Neural-network predictions for materials that may not exist (not simulated directly)

## EuMn2PaO8 (No. 82)
ML-r2SCAN+U shifted to the HSE06 gap results
refractive index at 589 nm (along c): 2.49

## Ti5Ga3 (No. 193), V_Ga^0, Ga-rich limit
ML-r2SCAN meta-GGA results
unrelaxed formation energy: 3.54 eV

## Sc5In4Br4 (No. 140)
ML-r2SCAN+rVV10 results
reflectance (450 nm): 42.9 %

## Sn(100) deposited on TaB(101)
ML-r2SCAN+rVV10 results
spacing: 1.89 Å